Machine-learning estimates, not calculations

| crystal | space group | case | functional | remark | result |
|---|---|---|---|---|---|
| diamond-cubic Ge | Fd-3m | F at an interstitial site and a single N atom replacing Ge on neighbouring sites | ML-predicted HSE06 | shallow levels aren't counted | energy of the 0/-2 transition above the valence band top 0.75 eV |
| Cu2O | - | interstitial B atom with charge +3, cuprite | ML-estimated HSE06 | - | migration barrier 0.96 eV |
| β-Ga2O3 | - | nearest-neighbour configuration of Se at a site normally held by O and Li substituting for Ga | surrogate HSE06 | shallow levels aren't counted | ε(+2/0) − E_V 2.07 eV |
| wurtzite ZnO | P63mc | Cd at a site normally held by Zn next to the Hf-on-Zn substitution | ML-predicted HSE06 | - | charge-neutral pair binding energy 0.12 eV |
| wurtzite GaN | P63mc | manganese on the gallium site next to phosphorus at a nitrogen site | ML-predicted HSE06 | shallow levels aren't counted | transition level above valence band (0/-1) 2.12 eV |
| monoclinic ZrO2 | P21/c | nearest-neighbor pair of Ge at a Zr site and substitutional Ga on the O sublattice | estimated HSE06 | - | fixed-charge binding energy (q = -2) 1.7 eV |
| Hf0.5Zr0.5O2 in hafnia's polar orthorhombic form, with Hf and Zr in alternate (001) planes | - | F atom occupying an O site next to an extra, interstitial Mn atom | ML-estimated HSE06 | - | charge-neutral pair binding energy 1.15 eV |
| diamond cubic Si | Fd-3m | complex of bismuth at a silicon site and a Co_i interstitial | ML-estimated HSE06 | shallow levels aren't counted | ε(+1/0) referenced to the valence band edge 0.83 eV |
| hexagonal La2O3 | - | Ge at a site normally held by La adjacent to the S_O substitutional defect | estimated HSE06 | shallow levels aren't counted | location of ε(+7/+5) above the valence band edge 0.9 eV |
| 4H-SiC | P63mc | W on the Si sublattice and Mg occupying one Si site on neighbouring sites | estimated HSE06 | - | fixed-charge binding energy (q = 0) 2.12 eV |
| HfO2 | Pca21 | single Fe interstitial directly beside the P-on-Hf substitution | estimated HSE06 | - | pair binding energy for a Fermi level at the host's own trapped hole's level 0.54 eV |
| Si2N2O | Cmc21 | Zn-on-Si substitution with W occupying one Si site as its nearest neighbour | estimated HSE06 | - | binding energy evaluated at mid-gap 1.53 eV |
| bixbyite In2O3 | - | Na_In-Zn_In complex | estimated HSE06 | shallow levels aren't counted | ε(0/-1) − E_V 1.05 eV |
| MgO | Fm-3m | Pt migration by the interstitial mechanism, rock-salt, charge 0 | ML-estimated r2SCAN | - | migration enthalpy 0.86 eV |
| zinc-blende GaSb | - | Cu in place of one Ga atom paired with a Sc_Ga substitution | surrogate HSE06 | - | binding energy (positive if they attract) (Cu_Ga(0) + Sc_Ga(0) → Cu_Ga–Sc_Ga(0)) 0.07 eV |
| α-Al2O3 | - | Fe_Al-Li_Al pair | ML-predicted HSE06 | - | charge-neutral pair binding energy 1.25 eV |
| molybdenite (MoS2) | P63/mmc | nearest-neighbor pair of a Lu_Mo substitution and a germanium atom occupying a molybdenum site | surrogate HSE06 | - | binding energy of the complex formed via Ge_Mo(0) + Lu_Mo(-1) → Ge_Mo–Lu_Mo(-1) 0.2 eV |
| bixbyite Y2O3 | - | interstitial F and the Ag-on-Y substitution side by side | ML-predicted HSE06 | - | binding energy of the pair in charge state -1 1.16 eV |
| anatase (TiO2) | - | substitutional C on the O site and the F_i defect side by side | ML-HSE06 | - | binding energy (positive if they attract) (between neutral defects) 3.01 eV |
| zinc-blende GaAs | - | F-on-As substitution directly beside a single Ca atom replacing Ga | surrogate HSE06 | shallow levels aren't counted | ε(+1/-1) − E_V 0.96 eV |
| C | Fd-3m | nearest-neighbor pair of a K interstitial and a vacant C site | surrogate HSE06 | shallow levels aren't counted | +1/0 level below the conduction band minimum 4.39 eV |
| tungstenite (WS2) | P63/mmc | interstitial F atom next to a single Cu atom replacing W | ML-HSE06 | - | energy released by the reaction Cu_W(0) + F_i(-1) + h⁺ → Cu_W–F_i(0) 0.42 eV |
| zinc-blende CdTe | - | Si_Cd-V_Cd complex | ML-estimated HSE06 | shallow levels aren't counted | charge transition level (+2/0) below the conduction band minimum 1.39 eV |
| zinc-blende ZnSe | F-43m | nearest-neighbor pair of an oxygen atom occupying a selenium site and a C_Zn substitution | ML-estimated HSE06 | shallow levels aren't counted | transition level above valence band (+2/0) 1.19 eV |
| w-AlN | - | As_N-Sc_Al complex | surrogate HSE06 | shallow levels aren't counted | ε(+1/0) − E_V 1.46 eV |
| SiGe, ordered as zinc blende (the real alloy is random) | - | B on Si's site next to Zn on Ge's site | ML-predicted HSE06 | - | binding energy associated with B_Si(-1) + Zn_Ge(-2) + 2 h⁺ → B_Si–Zn_Ge(-1) -0.23 eV |
| AlAs | F-43m | -2 state of vacancy-assisted Ta on Al sites (with V_Al), zinc-blende | ML-estimated r2SCAN | - | rate-limiting migration barrier 2.02 eV |
| β-Si3N4 | - | Be on Si's site next to Si on N's site | ML-HSE06 | shallow levels aren't counted | energy of the +2/+1 transition above the valence band top 1.42 eV |
| zinc-blende InP | - | nearest-neighbour pair of Ni at a site normally held by In and one N atom in place of a host P atom | surrogate HSE06 | - | equilibrium binding energy at the valence band's top 0.04 eV |
| TaC | - | Al(C) diffusing via V(C), rock-salt | ML-predicted r2SCAN | - | hopping barrier for long-range diffusion 4.01 eV |
| fluorite CaF2 | - | Ga_Ca-V_Ca complex | estimated HSE06 | - | binding energy of the -1 complex 1.03 eV |
| zinc-blende BAs | - | F on As's site next to Mg on B's site | ML-HSE06 | shallow levels aren't counted | charge transition level (+1/0) below the conduction band minimum 1.08 eV |